K2LiNpS4 (P2/m) / ML-r2SCAN / effective mass of holes 3.7 m_e
Cr3Ga6Co6Cu6Ni (R-3m) / ML-r2SCAN / ωp 2.83 eV
a-Sn0.59Si0.27Mg0.14O1.86 / ML-r2SCAN (remark: a learned potential made the glass) / static dielectric constant 11.0
a-Si0.72Ti0.28O2 / ML-r2SCAN (remark: a learned potential made the glass) / predicted bandgap with tail states 3.57 eV
film of LaRh(010) on GaTe(20-1) / ML-r2SCAN+rVV10 with HSE06 band edges (remark: this method failed a lab check) / electron Schottky barrier 0.62 eV
RbKSnO3 (C2/c), at 300 K / ML-r2SCAN+U / isotopically pure κph 1.66 W/mK
a-Ge4Se37Te59 / ML-r2SCAN+rVV10 (remark: a learned potential made the glass) / modulus of elasticity 17.3 GPa
t-ZrO2(100) covered by CaSb2O6(10-12), fit 2 / ML-r2SCAN+rVV10 with HSE06 band edges / barrier height for holes going from CaSb2O6 to ZrO2 -0.63 eV
film of Pm(0001) on Ca2AsI(0001) / ML-r2SCAN+rVV10 with HSE06 band edges (remark: this method failed a lab check; 4f levels left out) / electron Schottky barrier 0.63 eV
ZnS1−xTex (x = 0.375)/GaAs1−xPx (x = 0.875) heterojunction on a (110) In0.5625Ga0.4375P substrate / ML-HSE06 + SOC (remark: this method failed a lab check) / barrier height for electrons going from ZnS0.625Te0.375 to GaAs0.125P0.875 -0.09 eV
C13H9SrF2N2O (Cc) / ML-r2SCAN+rVV10 / effective mass of holes 10.2 m_e
VS2/1L-GaSe / ML-r2SCAN+rVV10 / unrelaxed work of separation W_sep 0.27 J m-2
Ba4OSe2S (Imma) / ML-r2SCAN+rVV10 / average electron effective mass 0.51 m_e
MgMn4TlBr6Cl5 (P-1) / ML-r2SCAN+U / E_form -1.49 eV atom⁻¹
Nb3Ni2Ag (Pmc21) / ML-r2SCAN / E_form -0.01 eV atom⁻¹
Ir(111) bonded to Hf-terminated SrHfO3(010) / ML-r2SCAN+rVV10 (remark: this method failed a lab check) / separation work 1.56 J m-2
Si1−xGex (x = 0.75)/Si1−xGex (x = 0.59375) heterojunction on a (001) Si substrate / ML-HSE06 + SOC (remark: this method failed a lab check) / barrier height for holes going from Si0.25Ge0.75 to Si0.40625Ge0.59375 0.16 eV
ZnV2O6 (C2/m), Al on the Zn site (Al_{Zn}) / ML-r2SCAN with HSE06 band edges (remark: further charges may be stable) / (1+/0) level relative to the valence band maximum 2.87 eV
Ta2AlHg2BiO10 (P212121), (110) surface / ML-r2SCAN / E_surf 0.90 J m-2
LaGaN (R-3m), (02-21) slab / ML-r2SCAN / work function φ 2.99 eV
Ag2BeSiSe4 (I-42m) / ML-r2SCAN+rVV10 / average electron effective mass 0.187 m_e
a-SiO2/a-HfO2 heterostructure with a ternary oxide interlayer of 75 cation% Lu and 25 cation% Y / ML-r2SCAN (remark: a learned potential made the glass; this method failed a lab check; the HfO2 is largely crystalline) / Vt shift -0.270 V
N2AsP (P-42c) / ML-r2SCAN / isotopically pure average lattice thermal conductivity at 300 K (r2SCAN, BTE) 20.9 W/mK
TiWSb2 (Cm) / ML-r2SCAN / predicted bandgap energy 0.00 eV
RhSb (Pnma), (010) slab / ML-r2SCAN / work function φ 4.76 eV
Fm-3m Cu(100) on R-3m BaGeF6(10-10) / ML-r2SCAN+rVV10 with HSE06 band edges (remark: this method failed a lab check) / electron Schottky barrier 1.96 eV
La2GeTe (P63/mmc) / ML-r2SCAN / average linear thermal expansivity at T = 300 K 10.7 10⁻⁶/K
Co(0001) on SrF2(110) (fluorite structure) / ML-r2SCAN+rVV10 (remark: this method failed a lab check) / separation work 0.50 J m-2
RhPd6Al3 (P21/m) / ML-r2SCAN / bulk modulus 180 GPa
Sr3Ti2O7 (I4/mmm), (101) slab, from the bulk band edges / ML-HSE06 / ionization potential (IP) 5.40 eV
Na4LiAg2Sn2Br11 (Cm) / ML-HSE06 / predicted bandgap energy 2.86 eV
AlxGa1−xAs (x = 0.8125)/In0.3125Al0.5Ga0.1875As0.625P0.375 heterojunction on a (001) GaAs substrate / ML-HSE06 + SOC (remark: this method failed a lab check) / barrier height for electrons going from Al0.8125Ga0.1875As to In0.3125Al0.5Ga0.1875As0.625P0.375 0.05 eV